Estimated by a model fitted to DFT

We ran ML-predicted r2SCAN+rVV10 on the tetragonal tantalum arsenide (101)/tetragonal CoPt(001) interface and found that its ideal work of separation is 4.4 J/m².

When the rhombohedral titanium(III) oxide (0001)/orthorhombic disilicon dinitride oxide (010) interface is calculated with ML-predicted r2SCAN+rVV10 (remark: this method failed a lab check: work of separation), the ideal work of separation is 2.9 J/m².

When the hexagonal Hf<sub>5</sub>Ge<sub>3</sub>(10-10)/cubic potassium hexachlorostannate (110) interface is calculated with ML-predicted r2SCAN+rVV10 (remark: this method failed a lab check: work of separation), the ideal work of separation is 2 J/m².

When P4/nmm AgLaOS(102) on C2221 BaNb2O6(021) is calculated with ML-predicted r2SCAN+rVV10, the ideal work of separation is 0.7 J/m².

When C2/m Hf2Te(001) on Pm-3m TbZn(110) is calculated with ML-predicted r2SCAN+rVV10, the ideal work of separation is 1.7 J/m².

We ran ML-predicted r2SCAN+rVV10 on F-43m GaAs(111)B on R-3m NaTmS2(0001) and found that its ideal work of separation is 0.9 J/m².

When the hexagonal tungsten carbide (10-11)/trigonal neodymium oxyselenide (01-11) interface is calculated with ML-predicted r2SCAN+rVV10 (remark: this method failed a lab check: work of separation), the ideal work of separation is 2 J/m².

When the hexagonal NdGa<sub>2</sub>(0001)/CuAu-I-type platinum manganese (110) interface is calculated with ML-predicted r2SCAN+rVV10, the ideal work of separation is 3.1 J/m².